Ta4CuRh2 (space group #63), (130) surface plane | ML-r²SCAN | O adsorption energy (r2SCAN) -2.73 eV
CuZn (110) deposited on SrHfO3 (001) | ML-r²SCAN+rVV10 with HSE06 band edges | electron Schottky barrier 2.17 eV
Ru (space group #194), single antimony impurity atom | ML-r²SCAN | solution enthalpy referenced to the pure solute element 1.01 eV
GdTiNb4 (space group #55) | ML-r²SCAN | plasma frequency ω_p 3.52 eV
BaCdF4 (space group #36), V_F center | ML-DD-RSH-CAM (remark: further charges may be stable) | ε(0/−) − E_v 7.77 eV
63.9In2O3·27.9GeO2·8.2SnO2 glass | ML-r²SCAN+rVV10 (remark: a learned potential made the glass) | modulus of elasticity in tension 104 GPa
HfSiO4/IrRh interface | ML-r²SCAN (remark: a learned potential made the glass) | unrelaxed W_ad 0.87 J/m2
Im-3m K(100) on R-3m LiCoO2(10-14) | ML-r²SCAN+rVV10 with HSE06 band edges (remark: this method failed a lab check) | electron Schottky barrier 1.42 eV